Surrogate-model predictions

Task: estimate the ML-estimated HSE06 result for one C atom in place of a host O atom as a nearest neighbour of an interstitial Ni atom in quartz-type GeO2 (remark: shallow levels aren't counted).
Answer: ε(+1/0) referenced to the valence band edge 3.01 eV